monoclinic BiCs3Sc2Se6 in C2/m
functional: ML-r2SCAN+rVV10
valence-band density-of-states effective mass: 3.37 m₀

orthorhombic O9S2TlV in P2_12_12_1
functional: ML-r²SCAN
valence-band density-of-states effective mass: 6.0 m₀

monoclinic Al4Cl3FO28Y16 in Pc
functional: ML-r²SCAN
valence-band density-of-states effective mass: 7.5 m₀

triclinic Cu2Ge9I11N15 in P-1
functional: ML-r2SCAN+rVV10
valence-band density-of-states effective mass: 4.1 m₀

rhombohedral HISeTi in R3m
functional: ML-r2SCAN+rVV10
valence-band density-of-states effective mass: 2.67 m₀

triclinic C13H12FNO in P-1
functional: ML-r2SCAN+rVV10
valence-band density-of-states effective mass: 9.0 m₀

monoclinic AlGd3NiO7 in P2_1/m
functional: ML-r²SCAN
valence-band density-of-states effective mass: 4.3 m₀

monoclinic C10H12INO3 in P2_1
functional: ML-r2SCAN+rVV10
valence-band density-of-states effective mass: 9.2 m₀

rhombohedral K4LaO8Tl3 in R-3m
functional: ML-r²SCAN
valence-band density-of-states effective mass: 6.1 m₀

Rb2Sn(OH)6 in R-3
functional: ML-r2SCAN+rVV10
valence-band density-of-states effective mass: 15.9 m₀

monoclinic CsMgNbS4 in P2_1/m
functional: ML-r2SCAN+rVV10
valence-band density-of-states effective mass: 3.03 m₀

monoclinic BaO6RhSr2 in P2_1/c
functional: ML-r²SCAN
valence-band density-of-states effective mass: 7.7 m₀

monoclinic CuHgI in C2/m
functional: ML-r2SCAN+rVV10
valence-band density-of-states effective mass: 1.56 m₀

orthorhombic ordered KI0.5Br0.5O in Pca2_1
functional: ML-r2SCAN+rVV10
valence-band density-of-states effective mass: 5.3 m₀

triclinic K4SnO4 (potassium orthostannate) in P-1
functional: ML-r²SCAN
valence-band density-of-states effective mass: 15.6 m₀

(SF3)(BF4) in R3m
functional: ML-r2SCAN+rVV10
valence-band density-of-states effective mass: 23.5 m₀

monoclinic Br2Cl6In2Mn in C2/m
functional: ML-r2SCAN+U+rVV10
valence-band density-of-states effective mass: 6.8 m₀

tetragonal Mo2O8Si in P42_12
functional: ML-r2SCAN+U
valence-band density-of-states effective mass: 7.1 m₀

triclinic Cs2GeLi2O4 in P-1
functional: ML-r²SCAN
valence-band density-of-states effective mass: 9.2 m₀

trigonal Mn3SSe2 in P-3m1
functional: ML-r2SCAN+rVV10
valence-band density-of-states effective mass: 1.61 m₀

YVSbO6 in C2/c
functional: ML-r2SCAN+U
valence-band density-of-states effective mass: 7.5 m₀

tetragonal H17C21BrN4O8 in P-4
functional: ML-r2SCAN+rVV10
valence-band density-of-states effective mass: 11.6 m₀

orthorhombic ordered Sr0.75Ca0.25O in Cmmm
functional: ML-r²SCAN
valence-band density-of-states effective mass: 3.55 m₀

triclinic F16Ga3Mg2Sb in P-1
functional: ML-r2SCAN+rVV10
valence-band density-of-states effective mass: 10.5 m₀